A fitted model's guesses for real and hypothetical materials

* Al2Si2O7 [C2/c], Ni dopant on an Al site: ML-r2SCAN with HSE06 band edges (remark: further charges may be stable) transition level above valence band (+1/0) 0.9 eV
* ZnAlAsS [R3m], Si dopant on an Al site: ML-r2SCAN with HSE06 band edges (remark: further charges may be stable) transition level above valence band (+1/0) 2.3 eV
* Ba3As14 (barium arsenide) [P21/c], Se dopant on an As site: ML-r2SCAN+rVV10 with HSE06 band edges (remark: further charges may be stable) transition level above valence band (+1/0) 1.1 eV
* BaMgAsF [P4/nmm], Y dopant on a Mg site: ML-r2SCAN with HSE06 band edges (remark: further charges may be stable) transition level above valence band (+1/0) 2.1 eV
* HfF4 (hafnium fluoride) [P21/c], Ge interstitial: ML-r2SCAN with HSE06 band edges (remark: further charges may be stable) transition level above valence band (+1/0) 5.8 eV
* Li3Cu2Al5S10 (lithium copper aluminum sulfide) [I-42d], missing Cu atom: ML-HSE06 (remark: further charges may be stable) transition level above valence band (+1/0) 0.1 eV
* BaBi2B4O10 [P21/c], Zr dopant on a Bi site: ML-r2SCAN with HSE06 band edges (remark: further charges may be stable) transition level above valence band (+1/0) 3.5 eV
* AgAlS2 [I-42d], Cr on Al's site: ML-r2SCAN with HSE06 band edges (remark: further charges may be stable) transition level above valence band (+1/0) 0.9 eV
* Cs2Te3 (cesium telluride) [Cmc21], Sb dopant on a Te site: ML-HSE06 (remark: further charges may be stable) transition level above valence band (+1/0) 0.2 eV
* O4H5N9Zn [P21/c], missing H atom: ML-r2SCAN+rVV10 with HSE06 band edges (remark: further charges may be stable) transition level above valence band (+1/0) 1.2 eV
* Cd2OSe [I-42d], H interstitial: ML-HSE06 (remark: further charges may be stable) transition level above valence band (+1/0) 0.8 eV
* Ca2GeO4 [I4/mmm], Ag dopant on an O site: ML-HSE06 (remark: further charges may be stable) transition level above valence band (+1/0) 3.3 eV